These calculated values have been blurred a little, so none is exact

With approximate HSE, we obtain for a Sc–Sn defect pair (Sc_Hf–Sn_Hf) in monoclinic HfO2 in P2_1/c a trap depth E_c − E_t (0/−1) of 5.49 eV. Calculations on Pt interstitial migration in bulk 2H-MoS2 (neutral charge state) with approximate r²SCAN (remark: r2SCAN's barrier changed by -0.10 eV from the smaller supercell to the larger, so it may not be converged in the cell's size) yield a migration barrier in the (0 0 1) plane of 0.9 eV. Calculations on Ag on Zn's site next to Na on Zn's site in zinc-blende ZnS in F-43m with approximate HSE yield a pairing energy (positive means attraction) for neutral defects of 0.92 eV. Calculations on a C–Si defect pair (C_O–Si_Al) in corundum (Al2O3) with approximate HSE yield a pairing energy (positive means attraction) for C_O (q = +2) + Si_Al (q = +1) ⇌ (C_O–Si_Al) (q = +3) of 0 eV. Calculations on a Zr–vacancy defect pair (Zr_Al–V_Al) in AlN with approximate HSE yield a trap level E_t − E_v (+1/0) of 0.4 eV. With approximate HSE, we obtain for a Ge–C defect pair (Ge_Si–C_i) in 4H-CSi in P6_3mc a pairing energy (positive means attraction) for Ge_Si (q = 0) + C_i (q = +2) ⇌ (Ge_Si–C_i) (q = +2) of 0.01 eV. With approximate HSE, we obtain for Al on Sn's site next to Nb on Sn's site in rutile SnO2 in P42/mnm a pairing energy (positive means attraction) for Al_Sn (q = 0) + Nb_Sn (q = +1) ⇌ (Al_Sn–Nb_Sn) (q = +1) of 0.14 eV. Calculations on a vacancy–H defect pair (V_Cu–H_i) in cuprite (Cu2O) with approximate HSE (remark: the host may rearrange around v_Cu(0)) yield a pairing energy (positive means attraction) for neutral defects of 3.32 eV. Calculations on a C–P defect pair (C_Si–P_Si) in β-N4Si3 with approximate HSE yield a pairing energy (positive means attraction) for C_Si (q = 0) + P_Si (q = +1) ⇌ (C_Si–P_Si) (q = +1) of 0.28 eV. Calculations on an O–Re defect pair (O_S–Re_W) in 2H-S2W with approximate HSE (remark: the donor level of Re_W is probably too deep) yield a pairing energy (positive means attraction) for O_S (q = 0) + Re_W (q = 0) ⇌ (O_S–Re_W) (q = 0) of -0.17 eV. Calculations on a F–vacancy defect pair (F_O–V_Hf) in HfO4Zr in Pc (ordered alloy) with approximate HSE (remark: F_O–v_Hf(+1) can rearrange into a lower defect; the host may rearrange around F_O–v_Hf(+1); F_O–v_Hf can rearrange into a lower defect; v_Hf(0) can rearrange into a lower defect; the host may rearrange around v_Hf(0); v_Hf can rearrange into a lower defect) yield a pairing energy (positive means attraction) for F_O (q = +1) + V_Hf (q = 0) ⇌ (F_O–V_Hf) (q = +1) of 0.54 eV. Calculations on F on O's site next to N on O's site in alpha-quartz SiO2 in P3221 with approximate HSE (remark: F_O–N_O(+1) has rearranged away from the named sites) yield a pairing energy (positive means attraction) for F_O (q = +1) + N_O (q = 0) ⇌ (F_O–N_O) (q = +1) of 1.49 eV.